ML-r2SCAN gives the cadmium chromium sulfide Cd<sub>7</sub>Cr<sub>22</sub>S<sub>40</sub> in C2 an estimated energy gap of 0.3 eV. ML-r2SCAN predicts that EuAg4In8 in I4/mmm has an estimated energy gap of 0.0 eV. ML-r2SCAN predicts that intermetallic AuIn<sub>3</sub>Sn in C2/m has an estimated energy gap of 0.0 eV. ML-r2SCAN+rVV10 predicts that the potassium yttrium mercury selenide KYHgSe<sub>3</sub> in Cmcm has an estimated energy gap of 1.7 eV.